# Machine-learning estimates for possibly hypothetical materials (not simulated directly)

Crystal	Space group	Theory	Lead of parallel spins over the best other order [meV per magnetic atom]
CuSb2	Pnnm, orthorhombic	ML-r2SCAN+rVV10	0